Output of a DFT surrogate for real and hypothetical materials (not first-principles results)

We ran ML-r2SCAN meta-GGA on a (170)-oriented La₃Si₄ surface (space group Cmcm) and found that its surface energy γ is 0.91 J m⁻².
When P-421m BaS3(100) on Fd-3m Si(110) is calculated with ML-r²SCAN+rVV10 with HSE06 band edges, the hole barrier from BaS₃ into Si is -0.88 eV.
When a (102̄)-oriented Ba₄ONF₂ surface (space group P2/m) is calculated with ML-r2SCAN meta-GGA, the surface energy γ is 0.32 J m⁻².
When a (111)-oriented La₇Ag₂Al₂ surface (space group C2/m) is calculated with ML-r2SCAN meta-GGA, the surface energy γ is 0.84 J m⁻².
When a (101̄0)-oriented Cu₃Ag surface (space group P6₃/mmc) is calculated with ML-r2SCAN meta-GGA, the work function is 4.45 eV.
When Nd₃Mo₃AsO₁₂ (space group C2/m) (300 K) is calculated with ML-r2SCAN meta-GGA, the lattice thermal conductivity κ_pure of isotopically pure material is 2.01 W m-1 K-1.
When Sr₂LaGaO₅ (space group P3m1) is calculated with ML-r2SCAN meta-GGA, the CBM effective mass is 0.48 m_0.
We ran ML-r²SCAN+rVV10 on a film of NiAl(110) on MnP-structured PtSi(210) (remark: this method failed a lab check) and found that its reversible work per unit area to separate the interface into two free surfaces is 2.55 J m⁻².
When a (111)-oriented YZn₁₂ surface (space group Fm3̄c) is calculated with ML-r2SCAN meta-GGA, the surface energy γ is 1.21 J m⁻².
When a CoB(210) [Pnma]/GaAs(100) [F4̄3m] stack is calculated with ML-r²SCAN+rVV10 (remark: this method failed a lab check), the work per unit area to separate the interface into two free surfaces is 2.05 J m⁻².
When a Re(0001) [P6₃/mmc]/SnO₂(110) [P4₂/mnm] Schottky contact, coincidence cell 2 is calculated with ML-r²SCAN+rVV10 with HSE06 band edges (remark: this method failed a lab check), the n-type barrier height is -0.25 eV.
We ran ML-r2SCAN meta-GGA on Mn₂Co₅Ir₆Pt₆Rh₅ (space group Pnnm) and found that its Drude plasma frequency is 3.24 eV.
When an Au(111) [Fm3̄m]/Ga₇Te₁₀(011̄2) [R32] Schottky contact is calculated with ML-r²SCAN+rVV10 with HSE06 band edges (remark: this method failed a lab check), the n-type barrier height is 0.89 eV.
We ran ML-r²SCAN+rVV10 with HSE06 band edges on 1L MoTe₂ in contact with VN(100) (remark: this method failed a lab check) and found that its n-type barrier height is 0.30 eV.
When Cs3Np2Br9 (space group P4) is calculated with ML-r²SCAN+U+rVV10 and HSE06, the ε(0) is 7.0.
We ran ML-r2SCAN meta-GGA on Ca₂Ta₂O₇ (space group I4̄) (300 K) and found that its lattice thermal conductivity κ_pure of isotopically pure material is 2.16 W m-1 K-1.
When diamond(111) contacted by Mo is calculated with ML-r2SCAN meta-GGA, the interface energy is 3.51 J m⁻².
We ran ML-r²SCAN+rVV10 on Ba₃Sc₂F₁₂ (space group P4/mbm) and found that its CBM effective mass is 15.8 m_0.
We ran ML-r²SCAN and r²SCAN+rVV10 on C₁₂H₁₆ClN (space group P2₁) and found that its electronic part of the relative permittivity (ε_el) is 2.73.
We ran an ML model of a dielectric-dependent hybrid + spin-orbit coupling on the β-Al₁.₅In₀.₂₅Ga₀.₂₅O₃/β-AlGa₀.₅In₀.₅O₃ interface (substrate: β-AlGaO₃(2̄01)) (remark: this method failed a lab check) and found that its hole barrier from β-Al₁.₅In₀.₂₅Ga₀.₂₅O₃ into β-AlIn₀.₅Ga₀.₅O₃ is -0.45 eV.
We ran ML-r2SCAN meta-GGA on RaB₆O₄N₄ (space group C2/c) (temperature: 300) and found that its average lattice thermal conductivity κ_L at 300 K without isotope scattering (Boltzmann transport equation, r2SCAN) is 9.1 W m-1 K-1.
When a (110)-oriented Mg₂SnO₄ surface (space group P4₁22) (from the bulk band edges) is calculated with ML-r2SCAN meta-GGA, the IP is 6.61 eV.
We ran ML-r2SCAN meta-GGA on Cu₃PO₄ (space group P4̄3m) and found that its shear modulus is 20.4 GPa.
We ran ML-r²SCAN with hybrid band edges on amorphous Ga0.8Si0.2O1.6 on monolayer WSe2 (remark: a learned potential made the glass; this method failed a lab check) and found that its CBO (Ga₀.₈Si₀.₂O₁.₆ relative to WSe₂) is -0.32 eV.